compound  space group  system  functional  remark  result
Ti<sub>6</sub>Fe<sub>7</sub>  R-3m  -  ML-r²SCAN  -  bulk modulus 138 GPa
ordered Cs<sub>1.5</sub>K<sub>1.5</sub>SbSe<sub>4</sub>  C2/c  -  ML-r²SCAN+rVV10  -  hole mass 5.0 m_e
Mg<sub>3</sub>Te<sub>2</sub>Se  P2<sub>1</sub>/m  tellurium-on-selenium antisite (TeSe), at the chemical potential limit most favorable to the defect  ML-r²SCAN+rVV10 with HSE06 band edges  further charges may be stable  formation energy with Fermi level in mid gap -0.07 eV
ZrO<sub>2</sub> covered by MnSi  -  -  ML-r²SCAN  a learned potential made the glass; this method failed a lab check  effective work function 4.11 eV
ordered In<sub>0.25</sub>Ga<sub>0.75</sub>Sb<sub>0.5</sub>As<sub>0.5</sub>  Pnma  -  ML-HSEsol  -  electronic permittivity 13.2
CrTi<sub>15</sub>N<sub>8</sub>  Imm2  neutral vacancy on the nitrogen sublattice (VN), N-rich regime  ML-GGA-PBEsol  -  defect formation energy 3.91 eV
In<sub>0.25</sub>Al<sub>0.125</sub>Ga<sub>0.625</sub>As/Zn<sub>0.8125</sub>Mg<sub>0.1875</sub>S<sub>0.75</sub>Te<sub>0.25</sub> interface, strained to ZnS<sub>0.8125</sub>Te<sub>0.1875</sub> (001)  -  -  ML-HSE06 with spin–orbit coupling  this method failed a lab check  electron barrier from the first layer into the second 0.27 eV
SrRu<sub>2</sub>Sb<sub>2</sub>  I4/mmm  -  ML-r²SCAN  -  mean linear thermal expansion at 300 K 10.3 ppm/K
Rb<sub>6</sub>SrF<sub>8</sub>  Fm-3m  -  ML-r²SCAN  -  hole mass 8.9 m_e
SrGeSe<sub>2</sub>  Pmc2<sub>1</sub>  (1 0 0) surface  ML-r²SCAN+rVV10  -  surface energy 0.59 J/m²
ordered Ga<sub>0.25</sub>Al<sub>0.75</sub>As  P-43m  interstitial aluminum diffusion, ion charge: 3, path: the easiest  ML-r²SCAN on a learned potential's paths  -  migration barrier 1.17 eV
LiZnVO4  R-3, rhombohedral  -  ML-HSE  -  predicted band gap 5.07 eV
amorphous Y48Si36B16 oxynitride with 50% N  -  -  ML-r²SCAN with HSE06's shift  a learned potential made the glass; this method failed a lab check  predicted Tauc gap 4.13 eV
Zn<sub>2</sub>H<sub>8</sub>Cl<sub>6</sub>NiAsZr  P2<sub>1</sub>/c  -  ML-r²SCAN+rVV10  -  energy of formation -0.78 eV per atom
ZrO<sub>2</sub> covered by Ru<sub>3</sub>V, interfacial oxygen 7 nm⁻²  -  -  ML-r²SCAN  a learned potential made the glass; this method failed a lab check  effective work function 4.94 eV
Si-terminated RuSi (111) covered by Co (0001)  -  -  ML-r²SCAN+rVV10  this method failed a lab check  work of separation 3.53 J/m²